Estimated by a model fitted to DFT

monoclinic hafnium zirconate (Pc), iron–silicon complex ($\mathrm{Fe_{Hf}}$–$\mathrm{Si_{Zr}}$), chemically ordered alloy; surrogate HSE; complex binding energy (E$_{F}$ at midgap, > 0 is attractive): 0.24 eV
Si3N4 (P63/m), Zn migration by the interstitial mechanism, β-phase, charge 0; ML-estimated HSE; migration barrier: 0.14 eV
cubic Sc2O3 (Ia-3), interstitial Cl next to interstitial vanadium (V, which isn't a vacancy); estimated HSE; complex binding energy (($\mathrm{Cl_{i}}$–$\mathrm{vanadium_{i}}$)$^{•}$ formed from $\mathrm{Cl_{i}}^{×}$ + $\mathrm{vanadium_{i}}^{•}$, > 0 is attractive): 0.83 eV
monoclinic hafnium dioxide, indium–nitrogen complex ($\mathrm{In_{Hf}}$–$\mathrm{N_{i}}$); estimated HSE (remark: shallow levels aren't counted); (+/0) CTL above the VBM: 2.34 eV
ceria (CeO2) (Fm-3m), interstitial H next to interstitial Li; estimated HSE (remark: shallow levels aren't counted); (2+/+) CTL above the VBM: 3.26 eV
β-gallia, potassium–sulfur complex ($\mathrm{K_{Ga}}$–$\mathrm{S_{O}}$); ML-HSE (remark: shallow levels aren't counted); (2+/0) CTL above the VBM: 2.08 eV
zinc-blende indium(III) phosphide (F$\bar{4}$3m), diffusion of indium-site lutetium via indium vacancies, q = -3; ML-estimated HSE; migration barrier: 1.84 eV
theta-Al2O3 (C2/m), Ca on Al's site next to interstitial K; ML-estimated HSE (remark: shallow levels aren't counted); (2+/+) CTL above the VBM: 0.09 eV
tetragonal stannous oxide (P4/nmm), interstitial sulfur diffusion, q = +2; ML-predicted r²SCAN; migration barrier: 1.06 eV
quartz (silicon dioxide) (P3$_{2}$21), fluorine–iodine complex ($\mathrm{F_{O}}$–$\mathrm{I_{O}}$); surrogate HSE; complex binding energy (($\mathrm{F_{O}}$–$\mathrm{I_{O}}$)$^{×}$ formed from $\mathrm{F_{O}}$′ + $\mathrm{I_{O}}^{•}$, > 0 is attractive): 2.4 eV
anatase (titania), magnesium–tungsten complex ($\mathrm{Mg_{Ti}}$–$\mathrm{W_{Ti}}$); surrogate HSE; complex binding energy (E$_{F}$ at the CBM, > 0 is attractive): 0.18 eV
zinc-blende aluminium arsenide (F$\bar{4}$3m), interstitial tungsten diffusion, q = 0; ML-estimated HSE; migration barrier: 1.72 eV
wurtzite aluminium nitride, beryllium–chlorine complex ($\mathrm{Be_{Al}}$–$\mathrm{Cl_{N}}$); ML-predicted HSE (remark: shallow levels aren't counted); (+/-) CTL above the VBM: 5.32 eV
4H-carborundum (P6$_{3}$mc), interstitial cobalt diffusion, q = +1; estimated r²SCAN; migration barrier: 2.16 eV
tetragonal hafnium orthosilicate (I4$_{1}$/amd), scandium–titanium complex ($\mathrm{Sc_{Hf}}$–$\mathrm{Ti_{Hf}}$); ML-estimated HSE (remark: shallow levels aren't counted); (2-/3-) CTL below the CBM: 0.58 eV
monoclinic zirconium oxide, tantalum–chlorine complex ($\mathrm{Ta_{Zr}}$–$\mathrm{Cl_{i}}$); surrogate HSE (remark: shallow levels aren't counted); (3+/2+) CTL above the VBM: 0.31 eV
diamond cubic Si (Fd-3m), Ag on Si's site next to interstitial Li; ML-HSE; complex binding energy (($\mathrm{Ag_{Si}}$–$\mathrm{Li_{i}}$)$^{•}$ formed from $\mathrm{Ag_{Si}}^{×}$ + $\mathrm{Li_{i}}^{•}$, > 0 is attractive): 0.42 eV
h-boron nitride, silver–vacancy complex ($\mathrm{Ag_{B}}$–$\mathrm{V_{N}}$); ML-HSE; complex binding energy (($\mathrm{Ag_{B}}$–$\mathrm{V_{N}}$)$^{×}$ formed from $\mathrm{Ag_{B}}$′ + $\mathrm{V_{N}}^{•}$, > 0 is attractive): 5.55 eV
diamond-cubic germanium, palladium–fluorine complex ($\mathrm{Pd_{Ge}}$–$\mathrm{F_{i}}$); estimated HSE (remark: shallow levels aren't counted); (-/2-) CTL above the VBM: 0.72 eV
bixbyite indium sesquioxide (Ia$\bar{3}$), aluminum–arsenic complex ($\mathrm{Al_{In}}$–$\mathrm{As_{In}}$); surrogate HSE; complex binding energy (E$_{F}$ at the CBM, > 0 is attractive): 0.13 eV
argutite (germanium oxide), niobium–copper complex ($\mathrm{Nb_{Ge}}$–$\mathrm{Cu_{i}}$); ML-predicted HSE (remark: shallow levels aren't counted); (3+/2+) CTL above the VBM: 1.34 eV
InGaZnO4 (P2/m), N on O's site next to P on In's site, an ordered alloy; surrogate HSE; complex binding energy (neutral pair from neutral constituents, > 0 is attractive): 1.97 eV
fluorite-type calcium difluoride (Fm$\bar{3}$m), interstitial chromium diffusion, q = +3; ML-HSE; migration barrier: 2.25 eV
antiferrodistortive strontium titanium oxide, boron–nitrogen complex ($\mathrm{B_{Ti}}$–$\mathrm{N_{O}}$); ML-estimated HSE (remark: shallow levels aren't counted); (6+/4+) CTL above the VBM: 0.64 eV
zinc-blende SiGe, potassium–scandium complex ($\mathrm{K_{Si}}$–$\mathrm{Sc_{Si}}$), chemically ordered alloy; ML-HSE (remark: shallow levels aren't counted); acceptor ionization energy (0/-): 0.48 eV
cubic zinc telluride (F$\bar{4}$3m), antimony–fluorine complex ($\mathrm{Sb_{Zn}}$–$\mathrm{F_{i}}$); ML-estimated HSE; complex binding energy (E$_{F}$ at the VBM, > 0 is attractive): 0.23 eV
alpha-gallium(III) nitride, lithium–carbon complex ($\mathrm{Li_{Ga}}$–$\mathrm{C_{i}}$); estimated HSE (remark: shallow levels aren't counted); (+/0) CTL above the VBM: 0.97 eV
diamond (carbon), scandium–tin complex ($\mathrm{Sc_{C}}$–$\mathrm{Sn_{C}}$); surrogate HSE (remark: shallow levels aren't counted); (0/-) CTL below the CBM: 1.31 eV
bromellite (beryllia), oxygen self-interstitial complexed with the vanadium interstitial; ML-HSE; complex binding energy (E$_{F}$ at midgap, > 0 is attractive): 2.83 eV